# Output of a DFT surrogate for real and hypothetical materials (not first-principles results)

At the ML-HSE06 level, CuZr(NO$_4$)$_2$ [P2$_1$/m, No. 11] shows a predicted band gap of 4.1 eV. According to ML-HSE06, MgNi$_7$O$_{16}$F$_8$ [C222$_1$, No. 20] has a predicted band gap of 0.4 eV. At the ML-HSE06 level, In$_2$HfI$_4$Br$_2$ [C2/m, No. 12] shows a predicted band gap of 2.6 eV. According to ML-HSE06, Ca3Hf4Sc9Al25Ga3 [R3m] has a predicted band gap of 0.0 eV. According to ML-HSE06, Fr$_2$MnU$_3$O$_{12}$ [R-3m, No. 166] has a predicted band gap of 2.9 eV. At the ML-HSE06 level, K$_2$BaCaSb$_2$ [Pmc2$_1$, No. 26] shows a predicted band gap of 1.7 eV. At the ML-HSE06 level, Al$_2$TeSe$_4$ [I4/m, No. 87] shows a predicted band gap of 2.4 eV. According to ML-HSE06, Nd2Al9BiO18 [Pma2] (remark: 4f levels left out) has a predicted band gap of 5.1 eV. At the ML-HSE06 level, NiVF$_5$ [C2/c, No. 15] shows a predicted band gap of 3.6 eV. At the ML-HSE06 level, Na$_4$HfPaAg$_4$Te$_4$Se$_4$ [P-1, No. 2] shows a predicted band gap of 1.6 eV. At the ML-DD-RSH-CAM with spin-orbit coupling level, KZn4InSi2Se10 [P1] shows a predicted band gap of 3.3 eV. At the ML-HSE06 level, SrAl$_2$SnP$_4$ [I-4, No. 82] shows a predicted band gap of 1.5 eV. According to ML-GW (G₀W₀@HSE06), MgFe7B2As2O19 [P21/c] has a predicted band gap of 2.2 eV. According to ML-GW (G₀W₀@r2SCAN), SrY$_2$Bi$_2$ [P-3m1, No. 164] has a predicted band gap of 0.4 eV. According to ML-HSEsol, KLi$_3$Y$_4$Zr$_4$O$_{16}$ [P2$_1$, No. 4] has a predicted band gap of 5.8 eV. At the ML model of an optimally tuned hybrid level, Ag$_8$P$_5$H$_{16}$N$_8$ [P3$_1$, No. 144] shows a predicted band gap of 2.3 eV.